Compound; Space group; Case; Functional; Remark; Result
Ag2CuPuO6; C2/m; N on O's site; ML-hybrid DFT (HSE06); further charges may be stable; transition level above valence band (+1/0) 0.41 eV
amorphous As7Te58S35; -; -; ML-r2SCAN+rVV10; a learned potential made the glass; Young's modulus 17.5 GPa
amorphous 78GeO2-15SiO2-7CaO (mol%); -; -; ML-r2SCAN+rVV10; a learned potential made the glass; Young's modulus 51.1 GPa
a-Al2O3 with an In3Pt metal gate, interfacial oxygen 7 nm⁻²; -; -; ML-DFT (r2SCAN); a learned potential made the glass; unrelaxed work of separation 2.54 J/m²
monoclinic La4PdO3; P2/c; -; ML-r2SCAN+rVV10; -; plasma frequency 2.28 eV
orthorhombic selenium(VI) oxide; Pnma; -; ML-DFT (r2SCAN); -; static dielectric constant 9.8
amorphous SiO2/HfO2 with a mixed-oxide dipole layer (75% In, 25% Sc); -; -; ML-DFT (r2SCAN); "a learned potential made the glass; this method failed a lab check; the HfO2 is largely crystalline"; threshold shift -0.135 V
a-Al2O3 with a crystalline Ba3Zr metal gate; -; -; ML-DFT (r2SCAN); a learned potential made the glass; unrelaxed work of separation 2.82 J/m²
monoclinic barium dysprosium niobate; P21/c; -; ML-DFT (r2SCAN); -; hole mass 3.9 m_e
Pbam Ru5Si3(010) on Cmcm NaAlF4(010); -; -; ML-r2SCAN+rVV10 with HSE06 band edges; this method failed a lab check; electron barrier 3.17 eV
monoclinic LaAlSe2; P21/m; -; ML-r2SCAN+rVV10; -; bulk modulus 68 GPa
Cd2GeSe4; I-42m; -; ML-DD-r2SCANH with spin-orbit coupling; -; predicted band gap 2.50 eV
cubic TiRu(110) on top of α-Mg3Sb2(10-11); -; -; ML-r2SCAN+rVV10 with HSE06 band edges; this method failed a lab check; electron barrier -0.10 eV
monoclinic Sr5N2; C2/c; -; ML-r2SCAN+rVV10; -; plasma frequency 1.46 eV
monoclinic NaCoSi2O6; C2/c; -; ML-hybrid DFT (HSE06); -; formation energy -2.38 eV/atom
Cmcm TiSi2(010) on P-3m1 MgBr2(0001); -; -; ML-r2SCAN+rVV10 with HSE06 band edges; this method failed a lab check; electron barrier 0.57 eV